Machine-learning estimates, not calculations

Pnnm CuSe2(101)/I4/mmm OsAl2(001)
functional: ML-estimated r2SCAN+rVV10
remark: this method failed a lab check: work of separation
ideal work of separation (W_sep): 2.08 J/m^2

P4/nmm InBi(001) on Fm-3m SrTe(100)
functional: ML-estimated r2SCAN+rVV10
remark: this method failed a lab check: work of separation
ideal work of separation (W_sep): 0.4 J/m^2